## FrBaZr2MnS7 [Pmmm]
ML-r2SCAN+rVV10 results
ΘD: 291 K

## orthorhombic MgZrSnO4 [Pnma]
ML-r2SCAN+SOC results
spin-splitting energy ΔE (VB): 0.0 meV